Machine-learning estimates, not calculations

- HfO2 (hafnium oxide) (#29), In_{Hf}–Fe_{i}: estimated HSE06 hybrid DFT binding energy (positive if they attract) (between neutral defects) 3.42 eV